Approximate values from a learned model for real and hypothetical materials:

| compound | method | remark | work of separation per unit area [J/m^2] |
|---|---|---|---|
| hexagonal PdTe(10-10) deposited on half-Heusler LiZnP(110) | ML-r²SCAN+rVV10 | this method failed a lab check | 0.74 |